| crystal | method | remark | static dielectric constant |
|---|---|---|---|
| amorphous tantalum gallium calcium oxide (Ta$_{0.51}$Ga$_{0.3}$Ca$_{0.19}$O$_{1.915}$) | ML-r²SCAN | a learned potential made the glass | 14.7 |
| amorphous W46Al29La17Si8 oxide | ML-r²SCAN | a learned potential made the glass | 9.9 |